Surrogate-model predictions

P63/mmc Be(10-10) on Fm-3m SrO(100) was studied in ML-r2SCAN+rVV10 (remark: this method failed a lab check: work of separation), where its work of separation equals 1.6 J/m².
the fcc Cu (110)/M'-type GdTaO4 (001) interface was studied in ML-r2SCAN+rVV10 (remark: this method failed a lab check: work of separation), where its work of separation equals 1.1 J/m².
Within ML-r2SCAN+rVV10, the body-centered cubic W (110)/orthorhombic ThS2 (100) interface (remark: this method failed a lab check: work of separation) is found to have a work of separation of 2.2 J/m².
Fm-3m YSb(100) on P63/mmc MoSe2(0001) was studied in ML-r2SCAN+rVV10 (remark: this method failed a lab check: work of separation), where its work of separation equals 0.3 J/m².
Within ML-r2SCAN+rVV10, Im-3m W(100) on P-3m1 HfSe2(0001) (remark: this method failed a lab check: work of separation) is found to have a work of separation of 1.8 J/m².
the tetragonal BaHI (001)/orthorhombic Ba2ZnAs2 (010) interface was studied in ML-r2SCAN+rVV10, where its work of separation equals 0.3 J/m².
Within ML-r2SCAN+rVV10, the 4H-CdBr2 (0001) [4H polytype]/hexagonal BN (0001) interface is found to have a work of separation of 0.3 J/m².
the cubic BaO (100)/tetragonal AgLaOS (001) interface was studied in ML-r2SCAN+rVV10, where its work of separation equals 1.5 J/m².
the B2 NdZn (100)/orthorhombic Rh2O3 (010) interface was studied in ML-r2SCAN+rVV10 (remark: this method failed a lab check: work of separation), where its work of separation equals 4.4 J/m².
the tetragonal Sn (101)/rhombohedral BiI3 (0001) interface was studied in ML-r2SCAN+rVV10 (remark: this method failed a lab check: work of separation), where its work of separation equals 0.3 J/m².
Within ML-r2SCAN+rVV10, the MgCu2-type YNi2 (111)/trigonal SrMg2As2 (10-11) interface (remark: this method failed a lab check: work of separation) is found to have a work of separation of 1.8 J/m².
Within ML-r2SCAN+rVV10, the hexagonal TaSi2 (10-10)/tetragonal Ca4Sb2O (001) interface (remark: this method failed a lab check: work of separation) is found to have a work of separation of 1.5 J/m².
Within ML-r2SCAN+rVV10, the D019 Ti3Al (10-10)/tetragonal CdSnAs2 (110) interface (remark: this method failed a lab check: work of separation) is found to have a work of separation of 2.6 J/m².
P63/mmc Cd(0001) on Pm-3m NdHg(110) was studied in ML-r2SCAN+rVV10, where its work of separation equals 1.5 J/m².
Within ML-r2SCAN+rVV10, Na(110) on Ga2O3(11−20) (corundum structure) (remark: this method failed a lab check: a work of adhesion's change between two substrates) is found to have a work of separation of 1.3 J/m².
the rhombohedral Sb (0001)/M'-type GdTaO4 (010) interface was studied in ML-r2SCAN+rVV10 (remark: this method failed a lab check: work of separation), where its work of separation equals 0.3 J/m².
Within ML-r2SCAN+rVV10, the body-centered cubic Li (111)/orthorhombic FeP2 (010) interface (remark: this method failed a lab check: work of separation) is found to have a work of separation of 2.3 J/m².
the cation-ordered rock-salt Li3NbO4 (100)/rhombohedral SrNiF6 (11-20) interface was studied in ML-r2SCAN+rVV10, where its work of separation equals 0.7 J/m².
the L12 VRh3 (110)/γ-Ni (100) interface was studied in ML-r2SCAN+rVV10, where its work of separation equals 4.5 J/m².
Within ML-r2SCAN+rVV10, the tetragonal CuInS2 (110)/monoclinic PbTi3O7 (100) interface is found to have a work of separation of 0.9 J/m².
Pm-3m FeNi3(111) on P63/mmc K3As(0001) was studied in ML-r2SCAN+rVV10 (remark: this method failed a lab check: work of separation), where its work of separation equals 0.8 J/m².
the tetragonal FePt (101)/zircon-type TbAsO4 (100) interface was studied in ML-r2SCAN+rVV10 (remark: this method failed a lab check: work of separation), where its work of separation equals 1 J/m².
Within ML-r2SCAN+rVV10, the hexagonal Ru (10-10)/rock-salt NbN (100) interface is found to have a work of separation of 3.8 J/m².
Within ML-r2SCAN+rVV10, the hexagonal SrAg5 (0001)/cubic YPt3 (111) interface is found to have a work of separation of 2.6 J/m².